Machine-learning estimates, not calculations

1. zinc-blende AlAs (space group F-43m), N at a site normally held by As as a nearest neighbour of the Cu_i defect: surrogate HSE06 Fermi-level-dependent binding energy at the valence band's top 0.2 eV
2. diamond cubic Si (space group Fd-3m, No. 227), copper interstitial defect complexed with a vanadium interstitial defect: ML-HSE06 E_b for (Cu_i–vanadium_i)[+] from Cu_i[+] + vanadium_i[0] (energy cost of separating the pair) 0.59 eV